CuTi11O24 [Immm] by ML-DFT-PBEsol => μ_0M_s 0.02 T
MgNi2Sb [C2/m] by ML-r2SCAN+rVV10 => μ_0M_s 0.03 T